PrIr2Si [I41/amd], (101) surface by ML-RPBE -> vacuum work function 3.02 eV
GaSb/In0.8125Al0.1875As0.25P0.75 on InAs(001) by ML-HSE06+SOC (remark: this method failed a lab check) -> conduction band offset Ec(second layer) − Ec(first layer) -0.36 eV
orthorhombic TiSi (210) grown on hexagonal AlN (0001)A by ML-r2SCAN+rVV10 (remark: this method failed a lab check) -> W_sep 2.82 J/m2
CdS4SnZr [Imma, orthorhombic] by ML-r2SCAN+rVV10 -> E_f -1.08 eV atom⁻¹
NaGd2Te2Se [C2/m] by ML-r2SCAN+rVV10, quasi-harmonic to first order -> r²SCAN orientation-averaged coefficient of linear thermal expansion at 300 K 15.4 ×10⁻⁶ K⁻¹
MgRhSn4 [I4/mcm], (001) surface by ML-RPBE -> DFT-RPBE adsorption energy E_ads of N 0.89 eV
amorphous Si0.65Zn0.17Y0.1Na0.08O1.66 by ML-r2SCAN with HSE06's shift (remark: a learned potential made the glass; this method failed a lab check) -> predicted Eg (Tauc) 5.54 eV
tetragonal Pt2Si (112)/monoclinic Nb2O5 (100) stack by ML-r2SCAN+rVV10 with HSE06 band edges (remark: this method failed a lab check) -> Schottky barrier Φn 0.42 eV
TiSi2 [Fddd], (100) surface by ML-DFT-r2SCAN -> vacuum work function 4.15 eV
Nb2Ti [P-3m1, trigonal] by ML-r2SCAN+rVV10 -> predicted energy band gap 0.00 eV
AsSbSe3 [P2_1/c, monoclinic] by ML-DFT-r2SCAN -> r2SCAN high-frequency relative permittivity 10.1
Ca2HfN4Zr [I-4m2, tetragonal] by ML-DFT-r2SCAN -> hole effective mass 0.51 m_0
O4SZn5 [I-4m2, tetragonal] by ML-DFT-r2SCAN -> r2SCAN high-frequency relative permittivity 4.75
Ga5In3O12 [Ia-3d, cubic], substitutional chlorine on the oxygen site, defect formation energy minimized over growth conditions by ML-r2SCAN with HSE06 band edges (remark: further charges may be stable) -> defect formation energy at mid-gap 0.64 eV
Mg2La in contact with AlAs (001) by ML-DFT-r2SCAN -> γ_int -0.79 J/m2
AgBiNiO6Te [Pc, monoclinic] by ML-DFT-r2SCAN -> static dielectric constant ε0 24.7
amorphous Te0.56Ge0.44 by an ML model of a learned potential -> density 5.47 g/cm3
Al10Cr2O36Se3Te3 [P321, trigonal] by ML-G0W0 with spin-orbit coupling -> predicted energy band gap 3.96 eV
HfMn(110) surface [Pm-3m, cubic] by ML-RPBE -> OH adsorption energy (RPBE) -1.81 eV
CrPb on amorphous HfO2 by ML-DFT-r2SCAN (remark: a learned potential made the glass) -> work of separation W_sep without relaxation 0.36 J/m2
CaAl2Te4 [P4/nbm], La on Ca's site by ML-DFT-HSE06 (remark: further charges may be stable) -> (0/+) donor level above the valence band 2.00 eV
amorphous Sn13Ge8Te79 by ML-DFT-r2SCAN (remark: a learned potential made the glass) -> static dielectric constant 40.0
lanthanum [P6_3/mmc, hexagonal], dilute limit of Mn doping by ML-DFT-r2SCAN -> impurity solution energy relative to its pure element 0.63 eV
Al2Cu9GaSr12 [P-3m1, trigonal] by ML-DFT-HSE06 -> predicted energy band gap 0.00 eV